# Output of a DFT surrogate (not calculations)

formula  symmetry  system  functional  remark  result
OsTi gate on amorphous Al2O3  -  -  ML-DFT-r2SCAN  a learned potential made the glass; this method failed a lab check  eWF 3.9 eV
W2Mn3Co  R-3m, rhombohedral  (0001)-oriented surface  ML-DFT-r2SCAN  -  surface energy 2.9 J/m²